# A fitted model's guesses for known or invented materials (not calculations)

crystal & method & remark & mass density (ρ) [g cm⁻³] \\
\hline
amorphous Ge46Sb6Sn2Te46 & ML-r²SCAN+rVV10 & a learned potential made the glass & 5.59 \\
amorphous gallium-silicon-arsenic (28 at.% Ga, 44 at.% Si and 28 at.% As) & ML-r²SCAN+rVV10 & a learned potential made the glass & 4.32 \\
a-Si25.9B12.8O41.7N19.6 & ML-r²SCAN+rVV10 & a learned potential made the glass & 2.30 \\
amorphous In/Mg-doped B2O3 (13 cation % In and 8 cation % Mg) & ML-r²SCAN+rVV10 & a learned potential made the glass & 2.84 \\
a-(Ti0.77Ge0.23)O2 & ML-r²SCAN+rVV10 & a learned potential made the glass & 3.95 \\
amorphous zirconium-aluminum-boron alloy (61 at.% Zr, 18 at.% Al and 21 at.% B) & ML-r²SCAN & a learned potential made the glass & 5.65 \\
amorphous Sc46Si30Y13W11 oxide & ML-r²SCAN+rVV10 & a learned potential made the glass & 4.05 \\
a-Si-Zn-O (cation ratio Si:Zn = 53:47) & ML-r²SCAN+rVV10 & a learned potential made the glass & 3.47 \\
a-Si32.3Mg3.6O55.8N8.3 & ML-r²SCAN+rVV10 & a learned potential made the glass & 2.42 \\
amorphous cobalt-manganese-niobium-tin alloy (52 at.% Co, 28 at.% Mn, 12 at.% Nb and 8 at.% Sn) & ML-r²SCAN & a learned potential made the glass & 8.11 \\
a-Si-Mg-Al-O (cation ratio Si:Mg:Al = 70:23:7) & ML-r²SCAN+rVV10 & a learned potential made the glass & 2.48 \\
a-(B0.53Al0.47)2O3 & ML-r²SCAN+rVV10 & a learned potential made the glass & 2.47 \\
a-Hf-Ta-Al-O (cation ratio Hf:Ta:Al = 68:19:13) & ML-r²SCAN+rVV10 & a learned potential made the glass & 8.60 \\
a-Si-K-Mg-Ge-O (cation ratio Si:K:Mg:Ge = 70:15:9:6) & ML-r²SCAN+rVV10 & a learned potential made the glass & 2.38 \\
amorphous chromium-nitrogen (58 at.% Cr and 42 at.% N) & ML-r²SCAN & a learned potential made the glass & 5.67 \\
amorphous iron-tungsten-germanium-tellurium (28 at.% Fe, 10 at.% W, 35 at.% Ge and 27 at.% Te) & ML-r²SCAN+rVV10 & a learned potential made the glass & 7.21 \\
a-(Mg0.68Ba0.32)O & ML-r²SCAN+rVV10 & a learned potential made the glass & 4.14 \\
a-Hf-La-Ta-O (cation ratio Hf:La:Ta = 51:35:14) & ML-r²SCAN+rVV10 & a learned potential made the glass & 8.07 \\
amorphous Si77Zr15B8 oxynitride with 71% N & ML-r²SCAN+rVV10 & a learned potential made the glass & 3.28 \\
a-Al21.6Hf18.4O42N18 & ML-r²SCAN+rVV10 & a learned potential made the glass & 6.74 \\
amorphous Mg-doped Al2O3 (6 cation % Mg) & ML-r²SCAN+rVV10 & a learned potential made the glass & 3.15 \\
amorphous Ti47Te38Zr12Si3 oxide & ML-r²SCAN+rVV10 & a learned potential made the glass & 4.69 \\
amorphous Lu73Zr27 oxynitride with 46% N & ML-r²SCAN+rVV10 & a learned potential made the glass & 8.45 \\
amorphous silver-germanium-arsenic-antimony alloy (68 at.% Ag, 4 at.% Ge, 9 at.% As and 19 at.% Sb) & ML-r²SCAN+rVV10 & a learned potential made the glass & 8.49 \\